| Formula | Space group | Functional | Electronic dipole polarizability [Å³ per formula unit] |
|---|---|---|---|
| Sr₄CaAu₂S₈ (strontium calcium gold sulfide) | I4/mmm, no. 139 | ML-r2SCAN meta-GGA | 55 |